Estimates, from a fitted model

The ML-estimated ionization potential of CdSe0.02S0.98 has a value of 7.44 electron-volts.